Estimates for ideal, clean interfaces

{"formula": "bcc W(100)/K3OI(110) junction", "xc": "ML-predicted r2SCAN+rVV10", "remark": "this method failed a lab check: work of separation", "work of separation [J/m²]": 0.37}
{"formula": "Imma BaAg2(112) on P4/nmm TaMoN(001)", "xc": "ML-predicted r2SCAN+rVV10", "work of separation [J/m²]": 1.19}